Machine-learning estimates, not calculations

- diamond, Te on C's site next to interstitial O: surrogate HSE06 neutral complex dissociation energy 3.58 eV
- θ-Al2O3, complex of substitutional S on the O site and interstitial K at nearest-neighbour separation: surrogate HSE06 energy released by the reaction S_O(0) + K_i(+1) → S_O–K_i(+1) 0.14 eV
- ZnTe, mobile interstitial Mo carrying total charge 0, zinc-blende: ML-predicted HSE06 migration energy 1.07 eV
- m-HfO2, La_Hf substitutional defect in the first coordination shell of the Fe_Hf substitutional defect: surrogate HSE06 (remark: shallow levels aren't counted) ε(0/-1) above the valence band maximum 0.95 eV
- beta-Si3N4 in P63/m, P at a Si site paired with Sn at a Si site: ML-predicted HSE06 (remark: shallow levels aren't counted) transition level above valence band (-1/-3) 4.81 eV
- AlN in P63mc, Cr migration by the interstitial mechanism, wurtzite, charge +1: ML-HSE06 diffusion barrier 2.13 eV
- GaN in P63mc, interstitial Ru, q = +3, wurtzite: estimated HSE06 activation energy for migration 2.18 eV
- zinc-blende BAs, nearest-neighbour pair of one As atom in an interstitial position and Fe substituting for B: estimated HSE06 (remark: shallow levels aren't counted) transition level above valence band (0/-1) 1.24 eV